Estimated by a model fitted to DFT

Compound, Symmetry, System, Functional, Remark, Result
β-Ga2O3, C2/m, Ge on Ga's site next to W on Ga's site, ML-estimated HSE, -, E_bind for EF at midgap (energy cost of separating the pair) -0.68 eV
α-Al2O3, -, nearest-neighbor Se_O–Si_Al pair, surrogate HSE, -, E_bind for EF at the CBM (energy cost of separating the pair) 1.26 eV
diamond cubic Si, Fd-3m, Al on Si's site next to a vacancy of Si, ML-HSE, shallow levels aren't counted, ε(-1/-2) − Ev 1.08 eV
zincblende ZnS, F-43m, nearest-neighbor La_Zn–F_i pair, ML-HSE, shallow levels aren't counted, ε(+1/0) − Ev 0.13 eV
GaN, -, nearest-neighbor Cu_Ga–Ge_Ga pair, ML-predicted HSE, shallow levels aren't counted, ε(+1/0) − Ev 0.28 eV
monoclinic HfO2, -, nearest-neighbor Fe_Hf–K_i pair, surrogate HSE, shallow levels aren't counted, ε(0/-1) − Ev 3.01 eV
HfZrO4, Pc, "nearest-neighbor I_O–Mn_i pair, ordered arrangement of the alloy atoms", ML-estimated HSE, shallow levels aren't counted, ε(+1/0) − Ev 4.17 eV
Nb, -, vacancy-mediated vanadium diffusion on the Nb sublattice, ML-r²SCAN, -, migration barrier 1.09 eV
bixbyite Y2O3, -, "interstitial Cl diffusion, +1 charge state", estimated r²SCAN, -, migration barrier 1.63 eV
Ge, -, nearest-neighbor As_Ge–Cl_i pair, estimated HSE, -, E_bind for As_Ge[+1] + Cl_i[0] + e⁻ → (As_Ge-Cl_i)[0] (energy cost of separating the pair) 0.62 eV
α-quartz SiO2, P3221, Ge on Si's site next to interstitial C, estimated HSE, -, E_bind for EF at the CBM (energy cost of separating the pair) 0.4 eV
cubic Sc2O3, Ia-3, nearest-neighbor Lu_Sc–N_i pair, ML-predicted HSE, -, E_bind for neutral pair from neutral constituents (energy cost of separating the pair) 0.11 eV
C, Fd-3m, nearest-neighbor Sn_C–Cl_i pair, surrogate HSE, -, E_bind for Sn_C[0] + Cl_i[+1] → (Sn_C-Cl_i)[+1] (energy cost of separating the pair) 0.47 eV
zincblende SiGe, F-43m, "nearest-neighbor Pt_Si–F_i pair, ordered arrangement of the alloy atoms", ML-HSE, -, E_bind for neutral pair from neutral constituents (energy cost of separating the pair) 0.92 eV
GaAs, -, nearest-neighbor Co_i–Mn_i pair, ML-predicted HSE, -, E_bind for Co_i[+1] + Mn_i[+1] → (Co_i-Mn_i)[+2] (energy cost of separating the pair) -0.01 eV
rhombohedral LaAlO3, -, vacancy on the Al sublattice complexed with an interstitial vanadium atom, ML-HSE, -, E_bind for V_Al[0] + vanadium_i[+3] → (V_Al-vanadium_i)[+3] (energy cost of separating the pair) 3.18 eV
Si2N2O, Cmc21, nearest-neighbor Cl_N–F_i pair, ML-estimated HSE, -, E_bind for neutral pair from neutral constituents (energy cost of separating the pair) 4.1 eV
β-Si3N4, -, nearest-neighbor Mg_Si–Li_i pair, ML-predicted HSE, -, E_bind for Mg_Si[0] + Li_i[+1] → (Mg_Si-Li_i)[+1] (energy cost of separating the pair) 0.54 eV
InGaZnO4, P2/m, "nearest-neighbor K_Ga–Se_O pair, ordered arrangement of the alloy atoms", ML-HSE, shallow levels aren't counted, Ec − ε(+2/0) 1.64 eV
cassiterite (SnO2), -, nearest-neighbor N_O–S_O pair, ML-estimated HSE, -, E_bind for N_O[0] + S_O[+2] → (N_O-S_O)[+2] (energy cost of separating the pair) 1.19 eV
rutile TiO2, -, "interstitial Fe diffusion, +2 charge state", ML-estimated HSE, -, migration barrier 1.43 eV
bromellite (BeO), -, nearest-neighbor Cd_Be–Mg_Be pair, ML-estimated HSE, -, E_bind for EF at midgap (energy cost of separating the pair) -0.02 eV
α-quartz GeO2, -, "interstitial Mn diffusion, +3 charge state", estimated HSE, -, migration barrier 0.36 eV
zincblende BN, -, nearest-neighbor As_B–Si_B pair, ML-HSE, -, E_bind for As_B[-2] + Si_B[+1] → (As_B-Si_B)[-1] (energy cost of separating the pair) 1.9 eV